Estimates from a network trained on simulations for known or invented materials:

[ML-DFT (PBEsol)] TiNb2B2C (space group P-1): bulk modulus = 259 GPa